Approximate values from a learned model for real and hypothetical materials.

ML-r²SCAN with HSE06's shift run on amorphous S91Mo9 oxide (remark: a learned potential made the glass; this method failed a lab check) finished: predicted Tauc gap = 4.22 eV
ML-r²SCAN with HSE06's shift run on amorphous (La₂O₃)₀.₆₉₅(SiO₂)₀.₃₀₅ (remark: a learned potential made the glass; this method failed a lab check) finished: predicted Tauc gap = 5.25 eV
ML-r²SCAN with HSE06's shift run on amorphous (Al₂O₃)₀.₄₁(Ta₂O₅)₀.₃₂(Bi₂O₃)₀.₂₇ (remark: a learned potential made the glass; this method failed a lab check) finished: predicted Tauc gap = 4.26 eV
ML-r²SCAN with HSE06's shift run on amorphous B51Sr49 oxide (remark: a learned potential made the glass; this method failed a lab check) finished: predicted Tauc gap = 5.86 eV
ML-r²SCAN with HSE06's shift run on amorphous As₁₀Te₄₉Se₄₁ (remark: a learned potential made the glass; this method failed a lab check) finished: predicted Tauc gap = 0.75 eV
ML-r²SCAN with HSE06's shift run on amorphous (ZrO₂)₀.₅₈(BaO)₀.₄₂ (remark: a learned potential made the glass; this method failed a lab check) finished: predicted Tauc gap = 5.18 eV
ML-r²SCAN with HSE06's shift run on amorphous Si₀.₆Ba₀.₂₆La₀.₁₄O₁.₃₆₄N₀.₂₀₄ (remark: a learned potential made the glass; this method failed a lab check) finished: predicted Tauc gap = 5.26 eV
ML-r²SCAN with HSE06's shift run on amorphous (La₂O₃)₀.₅₄(Al₂O₃)₀.₃₆(Lu₂O₃)₀.₁ (remark: a learned potential made the glass; this method failed a lab check) finished: predicted Tauc gap = 5.42 eV